These calculated values have been blurred a little, so none is exact.

Note on C on O's site next to Ta on Hf's site in HfO2 (Pca21): metastable acceptor level (0/-) below E_c with approximate hybrid DFT (HSE06) is about 2.77 eV.
This section concerns migration of the N_O–V_O pair in α-quartz GeO2 (P3_121, 1+ charge state) (remark: r2SCAN's barrier changed by -0.34 eV from the smaller supercell to the larger, so it may not be converged in the cell's size; In r2SCAN a form with the empty site further from the guest, or the host further rearranged, lies up to 1.4 eV below the lowest compact form; The r2SCAN search in 243 sites also met a path whose top is at only about 2.0 eV), whose E_m (3D) in approximate hybrid DFT (HSE06) is 2.65 eV.
For Sb substituting for As or P at the In0.5Al0.5As/InP(001) interface (1.43×10¹⁴ per cm²), the segregation energy from bulk In0.5Al0.5As expected from approximate hybrid DFT (HSE06) is -0.05 eV.
Note that the approximate DFT (r2SCAN) double donor level (2+/+) above E_v for Ge_C-Sn_C in C (Fd-3m) (remark: Ge_C–Sn_C(+2) may not be converged; Ge_C–Sn_C(+1) may not be converged) is -0.41 eV.
Density functional theory with approximate r2SCAN+rVV10 with HSE06 band edges puts the conduction band discontinuity ΔE_c (positive if higher in Bi2Al4O9) for the Bi2Al4O9(100) [Pbam]/InP(110) [F-43m] heterojunction at 1.20 eV.
Next is Ca_Y-Ge_Y in cubic Y2O3 (Ia-3) (remark: some electrons of Ca_Y–Ge_Y(-3) may be the host's own), where approximate DFT (r2SCAN) puts the triple acceptor level (2-/3-) above E_v at 4.2 eV.
When H_i-H_i in β-Si3N4 is treated with approximate hybrid DFT (HSE06), the binding energy of the complex (energy released on pairing) for Fermi level in the middle of the gap is 2.17 eV.
We report the approximate hybrid DFT (HSE06) binding energy of the complex (energy released on pairing) for neutral defects for Ge_Y-H_i in bixbyite Y2O3 as 3.2 eV.
In the approximate DFT (r2SCAN) description of migration of the beryllium interstitial in rutile SnO2 (P4_2/mnm, 2+ charge state), the barrier to migration in the [0 0 1] direction is about 0.19 eV.
If approximate r2SCAN (VASP, relaxed) is used for B for Si in plane 4 (site 4, with 4 Si as neighbours) at a contact of amorphous Ti0.50Si0.50 on Si, sample 14, the resulting electron injection barrier shift is about 0.4 eV.
Modelling the Sb-doped a-Ni0.50Si0.50/Si contact (sample 4, dopant on Si site 3 in plane 5, with 4 Si neighbors) with approximate HSE06 + spin-orbit coupling, one finds that the electron injection barrier shift is -1.45 eV.
Method: approximate hybrid DFT (HSE06); property: binding energy of the complex (energy released on pairing) for neutral defects; structure: Si_Hf-Zr_Hf in monoclinic HfO2 (P2_1/c); value: -0.04 eV.
The predicted electron injection barrier shift for P for Ge in plane 2 (site 2, with 4 Ge as neighbours) at a contact of amorphous Ti0.50Ge0.50 on Ge, sample 1, using approximate HSE06 (Ansatz, unrelaxed), is -0.5 eV.
In the approximate DFT (r2SCAN) description of the interface of In0.5Ga0.5As on InP(001), the valence band discontinuity ΔE_v (positive if higher in In0.5Ga0.5As) is 0.5 eV.
For substitutional Se on Si site 2 (4 Ti, 2 Ge and 1 Si neighbors) in the amorphous Ti0.50(Si,Ge)0.50 contact layer on Si0.5Ge0.5 (sample 21), we find the approximate r2SCAN (VASP, relaxed) segregation energy relative to the bulk to be -3.35 eV.
When Cl_O-Ga_Al in α-Al2O3 is treated with approximate PBE0, the transition level (+/-) above E_v is about 6.8 eV.
